Formula, Symmetry, Method, Workfunction [eV]
La3Te4Sn4(114) slab, Immm, ML-r²SCAN, 3.7
UIn3(111) slab, Pm-3m, ML-r²SCAN, 3.8